{"formula": "SrₓCa₁₋ₓHfO₃ (x = 0.5)/BaZrₓTi₁₋ₓO₃ (x = 0.5) interface (substrate: BaHf₀.₇₅Sn₀.₂₅O₃(001))", "xc": "an ML model of a dielectric-dependent hybrid + SOC", "remark": "this method failed a lab check", "hole barrier from the first layer into the second [eV]": -0.52}
{"formula": "AlInAs₂ (100) [zincblende (110)]/Si (100) stack, fit 2", "xc": "ML-r2SCAN+rVV10 with HSE06 band edges", "valence offset (film less substrate) [eV]": -0.25}